Calculated results with some random noise added

As on Si's site next to a vacancy of C in 4H-SiC in P63mc was studied in approximate hybrid DFT (HSE06), where its trap depth E$_{c}$ − E$_{t}$ (+1/0) equals 0.35 eV.